Surrogate-model predictions

Formula & Symmetry & System & Theory & Remark & Result \\
\hline
beta-Ga2O3 & - & nearest-neighbour pair of the N_O substitutional defect and the C_i defect & ML-HSE06 & shallow levels aren't counted & +1/0 thermodynamic level (from VBM) 3.46 eV \\
wurtzite GaN & P63mc & Be substituting for Ga in the first coordination shell of one Y atom in place of a host Ga atom & ML-estimated HSE06 & shallow levels aren't counted & ε(0/-1) above the valence band maximum 0.57 eV \\